# Output of a DFT surrogate for possibly hypothetical materials

At the ML-DFT (r2SCAN) level, triclinic NaSrLiZnP2O8 in P-1 shows an effective mass of electrons of 0.54 m_e. According to ML-r2SCAN+rVV10, orthorhombic K2TlCoCl7 in Pnnm has an effective mass of electrons of 1.04 m_e. According to ML-r2SCAN+U+rVV10, TiBrCl2 in Amm2 has an effective mass of electrons of 8.4 m_e. At the ML-DFT (r2SCAN) level, monoclinic Ba3(BO3)2 in C2/c shows an effective mass of electrons of 0.79 m_e. According to ML-r2SCAN+rVV10, Ga2AlSb3 in I-4m2 has an effective mass of electrons of 0.098 m_e. At the ML-DFT (r2SCAN) level, rhombohedral Ni3ScO6 in R-3 shows an effective mass of electrons of 3.0 m_e. According to ML-DFT (r2SCAN), monoclinic Be3OF4 in Cc has an effective mass of electrons of 0.66 m_e. At the ML-r2SCAN+rVV10 level, Na3Al4Zn3As3Se6 in P31 shows an effective mass of electrons of 0.197 m_e. At the ML-r2SCAN+rVV10 level, trigonal SiPd2O6 in P-31m shows an effective mass of electrons of 1.04 m_e. At the ML-r2SCAN+rVV10 level, orthorhombic Sb2OF8 in Pcca shows an effective mass of electrons of 0.70 m_e. According to ML-r2SCAN+U, orthorhombic FrLaF4 in Pnma has an effective mass of electrons of 4.4 m_e. At the ML-DFT (r2SCAN) level, monoclinic Na2Bi(CO3)(NbO4) in P21/m shows an effective mass of electrons of 1.63 m_e. According to ML-r2SCAN+rVV10, tetragonal Rb2SBr4 in P42/mmc has an effective mass of electrons of 0.97 m_e. According to ML-r2SCAN+rVV10, monoclinic C4GeSe7 in Pc has an effective mass of electrons of 1.08 m_e. According to ML-HSE06 with spin-orbit coupling where it matters, tetragonal Zn4Ga3AlP4Te4 in P-42m (carriers: both) has an effective mass of electrons of 0.32 m_e. At the ML-r2SCAN+rVV10 level, monoclinic GdIn3S6 in P21/m shows an effective mass of electrons of 0.33 m_e.